crystal & symmetry & functional & plasma frequency [eV] \\
\hline
SrAu$_{2}$Zn$_{3}$ & C2/m & ML-r2SCAN & 4.68 \\
Ba$_{2}$AgGe$_{3}$ & Fmmm & ML-r2SCAN & 1.22 \\
Cu$_{2}$Ni$_{3}$Pt$_{10}$ & P4bm & ML-r2SCAN & 5.16 \\
Sn$_{12}$In$_{3}$Si & P4/mmm & ML-r2SCAN & 7.83 \\